Machine-learning estimates, not calculations

Within surrogate r²SCAN, Pd hopping between interstitial positions in polar orthorhombic hafnium oxide (Pca21) (+4 charge state) is found to have a migration barrier of 2.91 eV.

Mn migration by the vacancy mechanism in In2O3 (Ia-3) (bixbyite, on In's site, paired with a vacancy of In, charge -2) was studied in ML-estimated r²SCAN, where its migration barrier equals 2.18 eV.

Within ML-predicted r²SCAN, W migration by the interstitial mechanism in ZnSe (F-43m) (zinc-blende, charge +1) is found to have a migration barrier of 0.96 eV.

W migration by the interstitial mechanism in Ga2O3 (C2/m) (β-phase, charge +2) was studied in surrogate r²SCAN, where its migration barrier equals 1.26 eV.